Machine-learning estimates, not calculations

We ran estimated DFT-HSE06 on a nearest-neighbor Coᵢ–P(Si) pair in Si and found that its complex binding energy (neutral pair from neutral constituents, energy cost of separating the pair) is 0.24 eV. We ran ML-DFT-HSE06 on Al on La's site next to Cd on La's site in hexagonal La2O3 [P-3m1] and found that its complex binding energy (neutral pair from neutral constituents, energy cost of separating the pair) is 0.34 eV. When diffusion of interstitial Ge in rhombohedral LaAlO₃ (q=0) is calculated with ML-estimated DFT-r2SCAN, the migration barrier is 1.06 eV. We ran ML-DFT-HSE06 on a nearest-neighbor Si(Hf)–B(Hf) pair in monoclinic HfO₂ (remark: shallow levels aren't counted) and found that its (0/−1) acceptor level above the valence band is 1.14 eV. We ran ML-estimated DFT-HSE06 on a nearest-neighbor Oᵢ–Be(In) pair in bixbyite In₂O₃ and found that its complex binding energy ((Be(In)–Oᵢ)⁻¹ formed from Be(In)⁻¹ + Oᵢ⁰, energy cost of separating the pair) is 0.8 eV. We ran surrogate DFT-HSE06 on a nearest-neighbor Mo(Al)–Ge(Al) pair in alpha-Al₂O₃ [No. 167] (remark: shallow levels aren't counted) and found that its (−1/−2) double acceptor level above the valence band is 6.6 eV. We ran ML-estimated DFT-HSE06 on a nearest-neighbor Fᵢ–Se(O) pair in zircon-type HfSiO₄ (remark: shallow levels aren't counted) and found that its (+1/−1) transition level above the valence band is 2.58 eV. When diffusion of interstitial Mo in ordered zincblende InGaAs₂ (q=+1) is calculated with ML-predicted DFT-HSE06, the migration barrier is 0.76 eV. We ran ML-estimated DFT-HSE06 on a nearest-neighbor Nᵢ–Te(F) pair in fluorite CaF₂ and found that its complex binding energy ((Te(F)–Nᵢ)⁺¹ formed from Te(F)⁺¹ + Nᵢ⁰, energy cost of separating the pair) is 1.98 eV. When P on O's site next to Zn on Be's site in wurtzite BeO [P63mc] is calculated with ML-estimated DFT-HSE06 (remark: shallow levels aren't counted), the (+4/+3) transition level above the valence band is 0.27 eV. We ran ML-DFT-HSE06 on a nearest-neighbor V(Zr)–Y(Zr) pair in Hf1 O4 Zr1 [No. 7] (modeled as an ordered alloy) (remark: shallow levels aren't counted) and found that its (−1/−2) double acceptor level above the valence band is 1.81 eV. When a nearest-neighbor Ge(Cu)–Fe(Cu) pair in cuprite Cu₂O is calculated with ML-estimated DFT-HSE06, the complex binding energy ((Fe(Cu)–Ge(Cu))⁻¹ formed from Fe(Cu)⁰ + Ge(Cu)⁻¹, energy cost of separating the pair) is 0.21 eV. When a nearest-neighbor Clᵢ–Al(Zr) pair in monoclinic ZrO₂ [No. 14] is calculated with ML-estimated DFT-HSE06 (remark: shallow levels aren't counted), the (0/−1) acceptor level above the valence band is 2.67 eV. We ran ML-estimated DFT-HSE06 on a nearest-neighbor Y(Ga)–P(Ga) pair in β-Ga₂O₃ and found that its complex binding energy (E_F = E_v + E_g/2, energy cost of separating the pair) is 0.22 eV. We ran estimated DFT-HSE06 on a nearest-neighbor V(Al)–W(Al) pair in Al1 N1 and found that its complex binding energy ((W(Al)–V(Al))⁺³ formed from W(Al)⁺³ + V(Al)⁰, energy cost of separating the pair) is 0.52 eV. When a nearest-neighbor Na(Zn)–Al(Zn) pair in zincblende ZnS is calculated with ML-DFT-HSE06, the complex binding energy ((Al(Zn)–Na(Zn))⁰ formed from Al(Zn)⁺¹ + Na(Zn)⁻¹, energy cost of separating the pair) is 0.52 eV. When a nearest-neighbor Clᵢ–In(Zn) pair in O1 Zn1 is calculated with ML-DFT-HSE06, the complex binding energy (neutral pair from neutral constituents, energy cost of separating the pair) is -0.57 eV. We ran estimated DFT-HSE06 on a nearest-neighbor Cuᵢ–C(Ga) pair in Ga1 N1 and found that its complex binding energy ((C(Ga)–Cuᵢ)⁺² formed from C(Ga)⁺¹ + Cuᵢ⁺¹, energy cost of separating the pair) is 0.85 eV. We ran surrogate DFT-HSE06 on a nearest-neighbor C(Si)–Ba(Si) pair in alpha-quartz SiO₂ [No. 154] and found that its complex binding energy ((Ba(Si)–C(Si))⁺¹ formed from Ba(Si)⁺¹ + C(Si)⁰, energy cost of separating the pair) is 2.15 eV. When a defect pair of vanadium in an interstitial position and Cl on the Se site in 2H-WSe₂ is calculated with surrogate DFT-HSE06 (remark: shallow levels aren't counted), the (+1/0) donor level below the conduction band is 0.49 eV. When a nearest-neighbor Beᵢ–O(C) pair in cubic diamond (C) is calculated with ML-DFT-HSE06 (remark: shallow levels aren't counted), the (0/−1) acceptor level above the valence band is 3.63 eV. We ran estimated DFT-HSE06 on a nearest-neighbor Oᵢ–P(In) pair in Ga1 In1 O4 Zn1 [No. 10] (modeled as an ordered alloy) and found that its complex binding energy (neutral pair from neutral constituents, energy cost of separating the pair) is 2.43 eV. When Al on Ge's site next to Ti on Ge's site in rutile GeO2 [P42/mnm] is calculated with surrogate DFT-HSE06, the complex binding energy (neutral pair from neutral constituents, energy cost of separating the pair) is 0.07 eV. We ran surrogate DFT-HSE06 on O on P's site next to Sb on In's site in zinc-blende InP [F-43m] and found that its complex binding energy ((O(P)–Sb(In))⁺¹ formed from O(P)⁰ + Sb(In)⁺¹, energy cost of separating the pair) is 1.02 eV. When vacancy-assisted diffusion of substitutional Na on Al sites in Al is calculated with estimated DFT-r2SCAN, the migration barrier is 0.92 eV. When As migration by the interstitial mechanism in WS2 [P63/mmc] (bulk 2H, charge 0) is calculated with ML-DFT-HSE06, the migration barrier is 0.77 eV. We ran ML-estimated DFT-HSE06 on a nearest-neighbor Clᵢ–S(O) pair in zircon-type ZrSiO₄ and found that its complex binding energy ((S(O)–Clᵢ)⁰ formed from S(O)⁰ + Clᵢ⁰, energy cost of separating the pair) is 0.45 eV. When a nearest-neighbor Feᵢ–Al(Sc) pair in cubic Sc₂O₃ [No. 206] is calculated with ML-estimated DFT-HSE06, the complex binding energy ((Al(Sc)–Feᵢ)⁰ formed from Al(Sc)⁰ + Feᵢ⁰, energy cost of separating the pair) is 0.49 eV. When C on Y's site next to N on O's site in cubic Y2O3 [Ia-3] is calculated with ML-DFT-HSE06 (remark: shallow levels aren't counted), the (+4/+3) transition level above the valence band is 1.71 eV. When a nearest-neighbor Sc(C)–P(Si) pair in 4H-SiC is calculated with estimated DFT-HSE06 (remark: shallow levels aren't counted), the (+1/0) donor level above the valence band is 1.2 eV. We ran estimated DFT-r2SCAN on Ru migration by the interstitial mechanism in Si2N2O [Cmc21] (orthorhombic, charge +2) and found that its migration barrier is 0.82 eV. We ran ML-estimated DFT-HSE06 on a nearest-neighbor In(Ge)–Au(Ge) pair in zincblende SiGe [No. 216] (modeled as an ordered alloy) and found that its complex binding energy ((Au(Ge)–In(Ge))⁺¹ formed from Au(Ge)⁺¹ + In(Ge)⁻¹ + h⁺, energy cost of separating the pair) is 0.48 eV.